Machine-learning estimates, not calculations

AlB2-type ThNi2(10-11)/β-W(100) junction
functional: ML-estimated r2SCAN+rVV10
interface separation energy: 4.36 J m⁻²

tetragonal HfH2(101)/orthorhombic Cu3Ge(100) junction
functional: ML-estimated r2SCAN+rVV10
interface separation energy: 2.21 J m⁻²